Machine-learning estimates, not calculations

We ran surrogate HSE06 on a H_i interstitial beside P in place of one Si atom in α-quartz SiO2 and found that its binding energy of the neutral pair is 4.17 eV.

We ran surrogate r2SCAN on substitutional Si on the O sublattice diffusing with a O vacancy in charge state 0 in Al2O3 (θ-phase) and found that its migration enthalpy is 3.37 eV.

We ran ML-predicted HSE06 on a complex of a Na_Si substitution and a V_Si vacancy in β-Si3N4 [P63/m] and found that its binding energy (positive if they attract) (Na_Si(0) + v_Si(0) → Na_Si–v_Si(0)) is 3.13 eV.

We ran estimated HSE06 on La on Zr's site next to Li on Zr's site in monoclinic ZrO2 (remark: shallow levels aren't counted) and found that its -2/-4 charge-state transition energy above the VBM is 2.2 eV.

We ran ML-estimated HSE06 on interstitial F next to interstitial O in β-Ga2O3 [C2/m] (remark: shallow levels aren't counted) and found that its depth of the 0/-1 level below the CBM is 2.22 eV.

We ran surrogate HSE06 on B on the Si sublattice and substitutional Ge on the Hf site on neighbouring sites in hafnon (HfSiO4) (remark: shallow levels aren't counted) and found that its 0/-1 charge-state transition energy above the VBM is 1.29 eV.

We ran surrogate HSE06 on Ge on La's site next to interstitial Cu in rhombohedral LaAlO3 and found that its binding energy with pair and constituents neutral is 3.28 eV.

We ran ML-predicted HSE06 on substitutional bismuth on the germanium sublattice paired with a vacancy on the germanium site in diamond-cubic Ge [Fd-3m] and found that its binding energy with pair and constituents neutral is 1.91 eV.

We ran ML-HSE06 on the C_O-V_O pair in charge state 0 in quartz-type GeO2 and found that its hopping barrier for long-range diffusion is 3.16 eV.

We ran estimated HSE06 on W at a site normally held by Ga and Ni on the Ga sublattice side by side in zinc-blende GaSb and found that its binding energy (Fermi level at the valence band's top) is 0.18 eV.

We ran surrogate r2SCAN on N-site Cl with an adjacent N vacancy with charge +3 in AlN [P63mc] (wurtzite) and found that its kinetic barrier to long-range diffusion is 4.55 eV.

We ran estimated HSE06 on a nearest-neighbor pair of silicon at a titanium site and a carbon atom occupying an oxygen site in anatase TiO2 (remark: shallow levels aren't counted) and found that its transition level above valence band (+2/+1) is 3.33 eV.